Surrogate-model predictions

compound; symmetry; case; method; remark; result
zinc monoxide; -; nearest-neighbor Ag_Zn–As_O pair; estimated HSE06; shallow levels aren't counted; (+2/0) charge transition level above the VBM 1.05 eV
hexagonal boron nitride; -; nearest-neighbor C_N–Sn_B pair; ML-predicted HSE06; shallow levels aren't counted; (+1/0) charge transition level above the VBM 0.88 eV
α-Al2O3; R-3c; Be on Al's site next to Li on Al's site; surrogate HSE06; shallow levels aren't counted; (−1/−2) charge transition level above the VBM 1.83 eV
alpha-quartz silicon(IV) oxide; -; nearest-neighbor F_O–Na_Si pair; surrogate HSE06; shallow levels aren't counted; (−1/−2) charge transition level above the VBM 3.61 eV
2H-tungsten(IV) sulfide; P6_3/mmc, hexagonal; nearest-neighbor Hf_W–Mg_W pair; ML-predicted HSE06; shallow levels aren't counted; (0/−1) charge transition level above the VBM 0.1 eV
gallium mononitride; -; nearest-neighbor Mn_i–N_i pair; ML-predicted HSE06; shallow levels aren't counted; (+1/0) charge transition level above the VBM 2.41 eV
zinc-blende AlAs; F-43m; F on As's site next to F on As's site; ML-predicted HSE06; shallow levels aren't counted; (+2/0) charge transition level above the VBM 1 eV
monoclinic HfO2; P21/c; Re on Hf's site next to S on O's site; ML-predicted HSE06; shallow levels aren't counted; (−1/−2) charge transition level above the VBM 4.89 eV
disilicon dinitride oxide; Cmc2_1, orthorhombic; nearest-neighbor F_O–O_N pair; surrogate HSE06; shallow levels aren't counted; (0/−2) charge transition level above the VBM 5.27 eV
elemental silicon; -; nearest-neighbor Cr_i–F_i pair; ML-estimated HSE06; shallow levels aren't counted; (+2/0) charge transition level above the VBM 0.24 eV
m-zirconium(IV) oxide; -; nearest-neighbor V_O–Cr_i pair; ML-predicted HSE06; shallow levels aren't counted; (−1/−2) charge transition level above the VBM 5.01 eV
indium gallium zinc oxide; P2/m, monoclinic; nearest-neighbor Re_Ga–Sn_Zn pair, long-range-ordered alloy; surrogate HSE06; shallow levels aren't counted; (+5/+4) charge transition level above the VBM 1.22 eV
wurtzite AlN; P63mc; Hf on Al's site next to Sn on Al's site; ML-predicted HSE06; shallow levels aren't counted; (0/−1) charge transition level above the VBM 4.88 eV
gallium monoarsenide; -; nearest-neighbor Re_Ga–Zr_Ga pair; surrogate HSE06; shallow levels aren't counted; (+1/0) charge transition level above the VBM 1.01 eV
beta-gallium sesquioxide; C2/m, monoclinic; nearest-neighbor V_Ga–V_Ga pair; ML-predicted HSE06; shallow levels aren't counted; (−4/−5) charge transition level above the VBM 2.89 eV
cubic diamond (carbon); -; substitutional Sn impurity next to a substitutional vanadium impurity; ML-predicted HSE06; shallow levels aren't counted; (0/−1) charge transition level above the VBM 3.68 eV
zinc telluride; -; nearest-neighbor N_Te–Sb_Zn pair; ML-HSE06; shallow levels aren't counted; (0/−1) charge transition level above the VBM 1.73 eV
hafnium zirconate; Pc, monoclinic; nearest-neighbor V_O–Co_i pair, long-range-ordered alloy; ML-estimated HSE06; shallow levels aren't counted; (+4/+3) charge transition level above the VBM 2.13 eV
bixbyite diindium trioxide; -; nearest-neighbor Ag_In–Zn_In pair; surrogate HSE06; shallow levels aren't counted; (+1/0) charge transition level above the VBM 0.65 eV
CaF2; Fm-3m; Na on Ca's site next to P on Ca's site; ML-estimated HSE06; shallow levels aren't counted; (+3/+2) charge transition level above the VBM 0.46 eV
indium monophosphide; -; nearest-neighbor Nb_In–Nb_In pair; ML-estimated HSE06; shallow levels aren't counted; (+3/+2) charge transition level above the VBM 0.12 eV
cubic BAs; F-43m; interstitial Cl next to interstitial Ni; ML-estimated HSE06; shallow levels aren't counted; (+1/0) charge transition level above the VBM 0.88 eV
wurtzite BeO; P63mc; Ca on Be's site next to Zn on Be's site; ML-predicted HSE06; shallow levels aren't counted; (+1/0) charge transition level above the VBM 1.54 eV
4H-carborundum; P6_3mc, hexagonal; nearest-neighbor Cl_C–Cl_C pair; ML-estimated HSE06; shallow levels aren't counted; (0/−1) charge transition level above the VBM 3.05 eV